ML estimates for known or invented materials (not simulated directly)

* VFeMnF6 (space group P312): ML-r2SCAN+U predicted least direct gap 2.22 eV
* Zr7Ra2O16 (space group R-3), Al at the Zr position (Al_Zr), at the defect's most favorable μ limit: ML-r2SCAN with HSE06 band edges (remark: further charges may be stable) formation energy with Fermi level at valence band top (charge 0) 2.35 eV